# Machine-learning estimates for real and hypothetical materials (not first-principles results)

Formula & Theory & Specific mass [g cm⁻³] \\
\hline
amorphous Sb16Te50Se34 & an ML model of a learned potential & 5.49 \\
amorphous Al62Si31Y7 oxynitride with 22% N & an ML model of a learned potential & 3.04 \\
glassy Mg$_{21.2}$Al$_{17.3}$Si$_{4.8}$O$_{56.7}$ & an ML model of a learned potential & 2.83 \\
glassy gallium-silicon-arsenic-antimony-tellurium (6 at.% Ga, 14 at.% Si, 23 at.% As, 17 at.% Sb and 40 at.% Te) & an ML model of a learned potential & 5.08 \\
glassy germanium-antimony-tellurium-sulfur (28 at.% Ge, 25 at.% Sb, 7 at.% Te and 40 at.% S) & an ML model of a learned potential & 4.31 \\
glassy Al$_{25.6}$La$_{14.4}$O$_{60}$ & an ML model of a learned potential & 4.37 \\
glassy gallium-germanium-silicon-tellurium (2 at.% Ga, 11 at.% Ge, 10 at.% Si and 77 at.% Te) & an ML model of a learned potential & 5.09 \\
amorphous As89Mg6Ti5 oxide & an ML model of a learned potential & 3.53 \\
glassy germanium-silicon-arsenic-tellurium-selenium (17 at.% Ge, 8 at.% Si, 10 at.% As, 20 at.% Te and 45 at.% Se) & an ML model of a learned potential & 4.24 \\
glassy Ta$_{18.2}$Si$_{7.2}$Al$_{5.9}$O$_{68.7}$ & an ML model of a learned potential & 5.10 \\
amorphous La66Al18Ge8Ti8 oxide & an ML model of a learned potential & 5.37 \\
amorphous aluminum germanium oxynitride (Al0.64Ge0.36O1.16N0.347) & an ML model of a learned potential & 3.41 \\
glassy La$_{16.8}$Si$_{13.6}$Al$_{9.6}$O$_{46.9}$N$_{13.2}$ & an ML model of a learned potential & 4.56 \\
glassy silicon-arsenic-tellurium (12 at.% Si, 30 at.% As and 58 at.% Te) & an ML model of a learned potential & 4.97 \\
glassy Si$_{25.4}$Mg$_{8.7}$Ti$_{2.2}$O$_{63.8}$ & an ML model of a learned potential & 2.38 \\
glassy germanium-arsenic-tellurium-sulfur (32 at.% Ge, 36 at.% As, 16 at.% Te and 16 at.% S) & an ML model of a learned potential & 4.58 \\